an ML model of a dielectric-dependent hybrid with spin–orbit coupling predicts that β-Al0.75In0.5Ga0.75O3/β-Al0.25Ga1.75O3 on β-Al0.5Ga1.5O3(010) (remark: this method failed a lab check) has a barrier height for electrons going from β-Al₀.₇₅In₀.₅Ga₀.₇₅O₃ to β-Al₀.₂₅Ga₁.₇₅O₃ of 0.4 eV.